A fitted model's guesses (not calculations)

When Sr$_2$PtZn$_3$Rh$_4$ (space group P$\bar{4}$m2) is calculated with ML-r²SCAN, the plasmonic quality −ε1/ε2 at 633 nm is 0.27.
When Mn2V3Si5Pt13 (space group P4/mmm) is calculated with ML-r²SCAN, the plasmonic quality −ε1/ε2 at 633 nm is 0.01.
When Lu$_2$CuGa$_3$ (space group P3m1) is calculated with ML-r²SCAN, the plasmonic quality −ε1/ε2 at 633 nm is 0.04.
We ran ML-r2SCAN+rVV10 on Ba8Pt3Zn (space group R-3m) and found that its plasmonic quality −ε1/ε2 at 633 nm is 0.60.
We ran ML-r²SCAN on CaBi$_3$O$_7$ (space group Pnma) and found that its plasmonic quality −ε1/ε2 at 633 nm is 0.00.
When Mg$_8$Pd$_2$Au (space group Immm) is calculated with ML-r²SCAN, the plasmonic quality −ε1/ε2 at 633 nm is 1.17.
We ran ML-r2SCAN+rVV10 on Pd$_3$Si$_2$Bi$_2$ (space group C2/m) and found that its plasmonic quality −ε1/ε2 at 633 nm is 0.16.
We ran ML-r²SCAN on CuAu3 (space group Pm-3m) and found that its plasmonic quality −ε1/ε2 at 633 nm is 1.80.
We ran ML-r²SCAN on Sr$_2$AgGa$_5$ (space group Cmcm) and found that its plasmonic quality −ε1/ε2 at 633 nm is 0.09.
We ran ML-r²SCAN on Fe$_3$Ag$_8$Sn$_7$As$_2$Au$_4$ (space group C2/m) and found that its plasmonic quality −ε1/ε2 at 633 nm is 0.40.
We ran ML-r²SCAN on TlBa$_7$Ta$_4$Ir$_4$O$_{24}$ (space group P4mm) and found that its plasmonic quality −ε1/ε2 at 633 nm is 0.03.
We ran ML-r²SCAN on SrRuN3 (space group Cmcm) and found that its plasmonic quality −ε1/ε2 at 633 nm is 0.16.